Estimates for ideal, clean interfaces

When cubic ZrO2(111)/monoclinic PrCuS2(001) is calculated with ML-r2SCAN+rVV10, the work of separation per unit area is 0.91 J/m2.
When P6/mmm TiB2(0001) on P63/mmc Mg(10-10) is calculated with ML-r2SCAN+rVV10, the work of separation per unit area is 3.68 J/m2.
We ran ML-r2SCAN+rVV10 on rhombohedral BaSiF6(11-20)/rhombohedral RbDyO2(0001) and found that its work of separation per unit area is 0.27 J/m2.
When P63/mmc Ru(10-10) on Pnma BaCu2Se2(100) is calculated with ML-r2SCAN+rVV10 (remark: this method failed a lab check: work of separation), the work of separation per unit area is 2.9 J/m2.
When B2 TiTc(111)/trigonal GeO2(10-10) is calculated with ML-r2SCAN+rVV10 (remark: this method failed a lab check: work of separation), the work of separation per unit area is 3.95 J/m2.
When cubic GaAs(110)/orthorhombic Ca3SiO(001) is calculated with ML-r2SCAN+rVV10, the work of separation per unit area is 1.18 J/m2.
When cubic LaPt2(111)/cubic Ir(100) is calculated with ML-r2SCAN+rVV10, the work of separation per unit area is 4.3 J/m2.
When orthorhombic PtSi(100)/body-centered tetragonal In(101) is calculated with ML-r2SCAN+rVV10, the work of separation per unit area is 1.91 J/m2.
We ran ML-r2SCAN+rVV10 on Rh(111) on BaO-ended BaSnO3(001) (cubic perovskite structure) (remark: this method failed a lab check: a work of adhesion's change between two substrates) and found that its interface separation energy is 0.93 J/m2.
We ran ML-r2SCAN+rVV10 on tetragonal Mo2B(101)/tetragonal TiGa3(001) and found that its work of separation per unit area is 4.19 J/m2.
When rhombohedral Pd20Te7(11-20)/cubic ScPt3(100) is calculated with ML-r2SCAN+rVV10, the work of separation per unit area is 3.07 J/m2.
We ran ML-r2SCAN+rVV10 on Heusler Co2MnSn(100)/monoclinic TiO(20-1) and found that its work of separation per unit area is 3.96 J/m2.
We ran ML-r2SCAN+rVV10 on MAX-phase Ti2GaN(0001)/β-Ta2N(0001) and found that its work of separation per unit area is 6.37 J/m2.
We ran ML-r2SCAN+rVV10 on Fm-3m Ca(110) on Fm-3m Co2FeAl(110) and found that its work of separation per unit area is 2.27 J/m2.
We ran ML-r2SCAN+rVV10 on Sb(0001) on ZrSi2(001) (C49 structure) (remark: this method has passed no lab check, and failed one on pairs that react) and found that its interface separation energy is 0.82 J/m2.
We ran ML-r2SCAN+rVV10 on rhombohedral YOF(01-12)/orthorhombic SnS(100) and found that its work of separation per unit area is 0.45 J/m2.